Task: estimate the ML-DFT (r2SCAN) result for BaGe6N8 (Imm2, No. 44).
Answer: highest polar longitudinal frequency 940 cm-1